These calculated values have been blurred a little, so none is exact.

For reference, the approximate r2SCAN+rVV10 with HSE06 band edges hole barrier from the lower sheet into the upper for monolayer HfNBr stacked on monolayer PtSe$_2$ (remark: this method failed a lab check: barrier for holes) is 0.74 eV.
For the Si-Sc pair (Si$_{Hf}$–Sc$_{Hf}$) in ferroelectric orthorhombic HfO$_2$ (remark: the host may rearrange around Sc_Hf–Si_Hf(+2); the host may rearrange around Sc_Hf(+1)), the approximate HSE06 binding energy (positive if they attract) (Sc_Hf(+1) + Si_Hf(+1) → Sc_Hf–Si_Hf(+2)) is about 0.45 eV.
Approximate r2SCAN activation energy of diffusion for vacancy-assisted diffusion of substitutional Zn on Au sites in fcc Au: about 0.85 eV.
Checked the approximate r2SCAN migration barrier (in all three dimensions) for Ti$_{i}$ diffusion in zinc blende BAs (q=+1, unpaired electrons: 3) (remark: If the spin changes on the way, to 1 unpaired electrons, the barrier in r2SCAN could be as low as 2.75 eV; If the spin changes on the way, to 1 unpaired electrons, the barrier in HSE06 could be as low as 2.76 eV) and got about 2.8 eV.
Based on approximate HSE06, the migration barrier (in all three dimensions) for Cr$_{i}$ diffusion in zinc blende ZnS (q=+1, unpaired electrons: 5) is estimated at about 0.68 eV.
Approximate HSE06 predicts the segregation energy (from the interior of Si0.75Ge0.25) for Mg in place of Ge or Si at the interface of Si0.75Ge0.25 on Si(001) (1.69×10¹⁴ per cm²) (remark: the alloy is an ordered stand-in) to be 0.09 eV.
Density functional theory with approximate r2SCAN+rVV10 with HSE06 band edges puts the valence offset (film less substrate) for Tm$_2$O$_2$S(0001) (P$\bar{3}$m1) on top of CaSnO$_3$(0001) (R$\bar{3}$) (remark: 4f levels left out) at about 2.52 eV.
For reference, the approximate HSE06 transition level above valence band (-5/-6) for the Ta-Al pair (Ta$_{Hf}$–Al$_{Hf}$) in orthorhombic HfO$_2$ (Pca2$_1$, No. 29) (remark: some electrons of Al_Hf–Ta_Hf(-5) may be the host's own; Al_Hf–Ta_Hf(-5) may not be converged; some electrons of Al_Hf–Ta_Hf(-6) may be the host's own; Al_Hf–Ta_Hf(-6) may not be converged) is 5.91 eV.
What does approximate HSE06 give for the migration barrier (within the (0 0 1) plane) of Si$_{i}$ diffusion in bulk 2H-WS$_2$ (q=+2) (remark: r2SCAN's barrier changed by -0.11 eV from the smaller supercell to the larger, so it may not be converged in the cell's size)? 1.78 eV.
For YSF(10$\bar{1}$0) (P6$_3$/mmc) on top of BaTiO$_3$(110) (P4mm), we find the approximate r2SCAN+rVV10 with HSE06 band edges conduction offset (film less substrate) to be 2.26 eV.
Going by approximate r2SCAN, the migration barrier (along [0 0 1]) for Co$_{i}$ diffusion in zircon-type HfSiO$_4$ (q=+1, unpaired electrons: 2) (remark: By the program's test, r2SCAN's top is a crossing of two electronic states, and not a smooth saddle) should be about 0.28 eV.
With the approximate HSE06 functional, the metastable transition level below conduction band (-3/-4) for the vacancy-Sr pair (V$_{O}$–Sr$_{Hf}$) in monoclinic ordered Hf$_{0.5}$Zr$_{0.5}$O$_2$ (Pc, No. 7, long-range-ordered alloy) works out to 0.53 eV.
With exchange and correlation described by approximate HSE06, the binding energy (positive if they attract) (Be_C(-1) + H_i(+1) → Be_C–H_i(0)) for the H-Be pair (H$_{i}$–Be$_{C}$) in cubic diamond (C) is 3.77 eV.
Approximate HSE06+SOC hole barrier from the first layer into the second for the MgTe$_{0.25}$Se$_{0.75}$/AlSb heterojunction grown on InAs(110): -1.79 eV.
Result for the vacancy-F pair (V$_{O}$–F$_{O}$) in alpha-Al$_2$O$_3$ (R$\bar{3}$c, No. 167), approximate HSE06 level, binding energy (positive if they attract) (between neutral defects): 1.46 eV.
Using approximate r2SCAN, we find that the energy relative to the main interface site (in place of Ga, in the fourth atomic layer of GaAs) for Ge incorporated on Al or Ga sites at the Al$_{0.5}$Ga$_{0.5}$As/GaAs(001) heterojunction interface (sheet concentration of 1.56×10¹⁴ atoms/cm²) is 0.11 eV.
